Values estimated by a neural network for known or invented materials (not simulated directly)

| Formula | Symmetry | Functional | Static dielectric constant |
|---|---|---|---|
| Ca3 O8 Sr3 Ti1 | C2/c | ML-r2SCAN | 23 |